Estimates, from a fitted model

compound | ML-estimated highest zone-center phonon frequency [THz]
AlBH10C2, 94.2
CsV4O10, 31.7
In2Na6CsCl13, 9.52
InEuO3, 18.2
ZnTi4Ba3O12, 23.5
WFeTbO6, 25.6
CdO0.3S0.7, 12.6
In3Yb7, 4.12
Zr3Sb2O11, 24.7
In0.73Al0.27As, 10.5
Se2H6Pd2O13, 68.5
NiH8C2S2P4Br2, 78.7
Cu2CaAs2, 6.63
Hf0.2Zr0.8SiO4, 30.5
Mg2As0.61P1.39O7, 36.3
orthorhombic BiSb3O9 (No. 63), 25.5
FeCsPO4, 33.7
PdO0.8Te0.2, 16.1
Ga3Se4, 8.86
BaFe2Te3, 7.31
RhK3C6O6, 58.4
Tl3SbSe3, 6.11
KI0.9F0.1, 4.06
AlPrC, 20.7
Mo2Nd2O9, 26.8
CsSi2Ag, 18.4
SnS3, 13.2
Te9S17, 11.2
TaBr2O, 19.0
NaNF3, 35.0
GaScCa2O5, 22.6
Re2Eu2O7, 20.0